# ML estimates for known or invented materials

cubic Ni2SeGe6 (210) [P213] by ML-DFT (r2SCAN) → γ_surf 0.66 J m-2